These calculated values have been blurred a little, so none is exact

approximate HSE06 predicts that Ta replacing a Hf atom beside a Sc atom occupying a Hf site in HfO2 in Pca21 has an energy gain upon Sc_Hf(0) + Ta_Hf(+1) → Sc_Hf–Ta_Hf(+1) of 0.03 eV.